# Neural-network predictions for materials that may not exist

ML-DFT (r2SCAN) predicts that Hf4PtSi5 in Pmmn, orthorhombic has an unscreened free-electron (Drude) plasma energy of 3.1 eV.

ML-DFT (r2SCAN) predicts that Rh3GaSi2 in Cmmm, orthorhombic has an unscreened free-electron (Drude) plasma energy of 5.3 eV.

ML-r2SCAN+rVV10 predicts that In4GeBiSe2 in P2/m has an unscreened free-electron (Drude) plasma energy of 4.8 eV.

ML-r2SCAN+U gives CrRhO4 in Cmmm, orthorhombic an unscreened free-electron (Drude) plasma energy of 2.6 eV.

ML-DFT (r2SCAN) gives Ba2P3Zn in P63/mmc, hexagonal an unscreened free-electron (Drude) plasma energy of 2.7 eV.

ML-r2SCAN+rVV10 predicts that Zr5RhS4 in I4/mmm has an unscreened free-electron (Drude) plasma energy of 4.2 eV.

ML-DFT (r2SCAN) predicts that ScCo2Si3 in C2/m, monoclinic has an unscreened free-electron (Drude) plasma energy of 2.9 eV.

ML-DFT (r2SCAN) gives Sm2Pd2Pb in P4/mbm, tetragonal an unscreened free-electron (Drude) plasma energy of 4.0 eV.

ML-DFT (r2SCAN) gives Ba3Ca4La12Zn6Cu2Pd9 in I-4m2, tetragonal an unscreened free-electron (Drude) plasma energy of 2.1 eV.

ML-DFT (r2SCAN) gives Zr5Ti12Zn14In4Co2 in Pbam, orthorhombic an unscreened free-electron (Drude) plasma energy of 1.8 eV.

ML-DFT (r2SCAN) gives SrYAu2 in Amm2, orthorhombic an unscreened free-electron (Drude) plasma energy of 3.9 eV.

ML-DFT (r2SCAN) gives TaMo2Si6 in C222, orthorhombic an unscreened free-electron (Drude) plasma energy of 2.7 eV.

ML-DFT (r2SCAN) gives ScSi14Cu in P4/mmm an unscreened free-electron (Drude) plasma energy of 2.7 eV.

ML-DFT (r2SCAN) gives GaPt6Mn in P4/mmm, tetragonal an unscreened free-electron (Drude) plasma energy of 5.3 eV.

ML-DFT (r2SCAN) gives Cr4SiZn3 in R-3m, rhombohedral an unscreened free-electron (Drude) plasma energy of 2.5 eV.

ML-DFT (r2SCAN) predicts that LaNiRhSi2 in I-4m2, tetragonal has an unscreened free-electron (Drude) plasma energy of 4.2 eV.

ML-DFT (r2SCAN) gives Ba2Cu5Pt4 in C2/m, monoclinic an unscreened free-electron (Drude) plasma energy of 3.1 eV.

ML-DFT (r2SCAN) predicts that Y6CoPd12Ru2Pb2 in P4/m, tetragonal has an unscreened free-electron (Drude) plasma energy of 2.6 eV.

ML-DFT (r2SCAN) gives Au3Ru2 in P-3m1, trigonal an unscreened free-electron (Drude) plasma energy of 5.7 eV.

ML-DFT (r2SCAN) predicts that MgFeCu2 in P-1, triclinic has an unscreened free-electron (Drude) plasma energy of 5.0 eV.

ML-DFT (r2SCAN) predicts that In12Sn3Sb in P4/mmm, tetragonal has an unscreened free-electron (Drude) plasma energy of 8.0 eV.

ML-DFT (r2SCAN) predicts that Y4Al12Ga15Pd2 in P31c, trigonal has an unscreened free-electron (Drude) plasma energy of 3.7 eV.

ML-DFT (r2SCAN) gives InZr3Ir4 in R32, rhombohedral an unscreened free-electron (Drude) plasma energy of 3.2 eV.

ML-DFT (r2SCAN) gives ScPd2Au in P4/mmm, tetragonal an unscreened free-electron (Drude) plasma energy of 2.8 eV.